## Te2H7O8PSr (space group P21/c)
ML-r2SCAN+rVV10 results
bulk modulus: 35.8 GPa

## SrSn2O5 (space group Cmcm), interstitial H atom (H_i)
ML-hybrid DFT (HSE06) results
remark: further charges may be stable
transition level above valence band (+1/0): 3.26 eV

## orthorhombic BaCO3(001) grown on cubic GaN(111)A
ML-r2SCAN+rVV10 with HSE06 band edges results
valence offset (film less substrate): -2.16 eV

## Ag39Ge28Te33 glass
ML-r2SCAN+rVV10 results
remark: a learned potential made the glass
formation energy: 0.09 eV/atom

## Zr5CuAu3(0001) surface (space group P63/mcm)
ML-r2SCAN+rVV10 results
surface energy: 1.90 J/m²

## manganese titanate (MnTiO3) (space group R-3), Mn vacancy migration, ion charge: 2, path: the easiest
ML-r2SCAN on a learned potential's paths results
migration barrier: 1.03 eV

## ZnAl2As2Se (space group Cmc21)
ML-hybrid DFT (HSE06) results
estimated band gap: 2.55 eV

## C2S4O6F4 (space group P21/c)
ML-r2SCAN+rVV10 results
formation energy: -1.12 eV per atom